crystal, symmetry, theory, imaginary dielectric function ε2 (interband only) at 3 eV
orthorhombic CrAg2Y6, "Immm, No. 71", ML-r2SCAN, 8.6
Ti3V3C, Fd-3m, ML-r2SCAN, 18.6
triclinic Ir7Ba20O33, "P-1, No. 2", ML-r2SCAN, 1.70
tetragonal Pd3MoHf4, "P4/mmm, No. 123", ML-r2SCAN, 10.0